compound & symmetry & theory & remark & theoretical minimum κL [W/mK] \\
\hline
ZnCuSF & P4/nmm & ML-DFT-r2SCAN & - & 0.90 \\
ordered Ba0.125Sr0.875ZrTa0.75Nb5.25 & Amm2 & ML-DFT-r2SCAN & probably metallic, and in good metals electrons carry most of the heat & 0.545 \\
Ta3Ga & Pm-3n & ML-DFT-r2SCAN & probably metallic, and in good metals electrons carry most of the heat & 0.630 \\
PdIrIn4 & Cmcm & ML-DFT-r2SCAN & probably metallic, and in good metals electrons carry most of the heat & 0.561 \\